compound; symmetry; system; theory; surface energy σ [J/m2]
V2MoPd9; P4/mmm, no. 123; (104) surface plane; ML-r2SCAN; 1.71